# Values estimated by a neural network for materials that may not exist (not simulated directly)

Calculations on a (001)-oriented surface of ScSiTi (No. 139) with ML-r2SCAN meta-GGA yield an E_vac − EF of 3.07 eV. Calculations on the (100) surface of Ca3AlN (Pnma) with ML-r2SCAN meta-GGA yield an E_vac − EF of 2.59 eV.